A fitted model's guesses for materials that may not exist (not simulated directly):

formula; functional; remark; work of separation (WoS) [J/m2]
P-4m2 Ga2AsP(001) [zincblende (100)] on Pca21 CoAsS(010), fit 3; ML-r2SCAN+rVV10; this method failed a lab check; 1.1
I4/mcm W₂B (001) covered by I4/mcm Ir₃Si (001); ML-r2SCAN+rVV10; this method failed a lab check; 7.0
P6₃/mmc VP (10-10) covered by Pm-3m TiRu (110); ML-r2SCAN+rVV10; this method failed a lab check; 3.8
P4₃2₁2 ZnP₂ (001) covered by I4/mcm SrS₂ (112); ML-r2SCAN+rVV10; this method failed a lab check; 0.8
Pn-3m Cu₂O (110) covered by P6₃/mmc Co (0001); ML-r2SCAN+rVV10; this method failed a lab check; 2.3
P63/mmc CuScO2(11-22) on P63/mmc MoTe2(0001); ML-r2SCAN+rVV10; this method failed a lab check; 0.6
R-3m CuInO₂ (01-12) covered by P4₂/mnm CrO₂ (100); ML-r2SCAN+rVV10; this method failed a lab check; 1.5
Fm-3m HfN(100) on Pnma PtSi(100); ML-r2SCAN+rVV10; this method failed a lab check; 2.8
R-3m Ti₅Al₂C₃ (0001) covered by R-3m YOF (0001); ML-r2SCAN+rVV10; this method failed a lab check; 1.3
P-3m1 MgO₂H₂ (0001) covered by Fm-3m Pt (110); ML-r2SCAN+rVV10; this method failed a lab check; 0.7
Fm-3m Al(110) on Pn-3m Cu2O(111); ML-r2SCAN+rVV10; this method failed a lab check; 2.4
Fm-3m Co2MnSi(111) on C2/m TaTe2(20-1); ML-r2SCAN+rVV10; this method failed a lab check; 1.9
Cmcm DyCl₃ (010) covered by P-4m2 InGaP₂ (100) [zincblende (110)]; ML-r2SCAN+rVV10; this method failed a lab check; 0.2
I-42d AgGaSe₂ (101) covered by Fm-3m LiCl (100); ML-r2SCAN+rVV10; this method failed a lab check; 0.2
P-4m2 Ga₂AsP (100) [zincblende (110)] covered by Cmcm MgTi₂O₅ (001), lattice match 2; ML-r2SCAN+rVV10; this method failed a lab check; 0.7
Fd-3m Ge (110) covered by Pm-3m BaZrO₃ (100), lattice match 2; ML-r2SCAN+rVV10; this method failed a lab check; 0.7
P-4m2 HgCdTe₂ (001) [zincblende (100)] covered by Fddd RuGa₂ (010); ML-r2SCAN+rVV10; this method failed a lab check; 1.1
Fm-3m Ca (100) covered by P6₃/mmc Tl (10-10); ML-r2SCAN+rVV10; this method failed a lab check; 1.3
F-43m ScNiSb (100) covered by Pm-3m Ca₃SnO (110); ML-r2SCAN+rVV10; this method failed a lab check; 1.4
C2/m Al2O3(100) on I-4 ZnGa2Se4(100); ML-r2SCAN+rVV10; this method failed a lab check; 0.2
P-4m2 AlInAs2(112) [zincblende (110)] on I4/m Ti5Se4(110); ML-r2SCAN+rVV10; this method failed a lab check; 0.7
Pm-3m FeNi₃ (110) covered by Fd-3m Fe₃O₄ (111); ML-r2SCAN+rVV10; this method failed a lab check; 2.9
Fm-3m RbH(100) on P63/mmc LiNbO2(0001); ML-r2SCAN+rVV10; this method failed a lab check; 1.0
P63/mmc Zr3Al3C5(0001) on I-43m Ca4Al6O13(100); ML-r2SCAN+rVV10; this method failed a lab check; 1.4
Pmc2₁ InGaN₂ (010) [wurtzite (10-10)] covered by F-43m InP (110); ML-r2SCAN+rVV10; this method failed a lab check; 1.5
P6/mmm LaCu2(0001) on R-3m YOF(0001); ML-r2SCAN+rVV10; this method failed a lab check; 0.5
Fm-3m Rb₂SnCl₆ (100) covered by Pm-3m TbZn (100); ML-r2SCAN+rVV10; this method failed a lab check; 1.2
R-3m Sr₂NBr (10-14) covered by Pnma SrGd₂O₄ (001); ML-r2SCAN+rVV10; this method failed a lab check; 0.9
I-42d CuAlS₂ (101) covered by Im-3m Na (110); ML-r2SCAN+rVV10; this method failed a lab check; 0.9
Cmc2₁ BaZnF₄ (010) covered by Pm-3n Nb₃Au (110); ML-r2SCAN+rVV10; this method failed a lab check; 1.0
Fm-3m ThO₂ (111) covered by I4₁/a SrMoO₄ (112); ML-r2SCAN+rVV10; this method failed a lab check; 1.1
P-3m1 Sb₂Te (0001) covered by I4/mcm W₅Si₃ (110); ML-r2SCAN+rVV10; this method failed a lab check; 1.9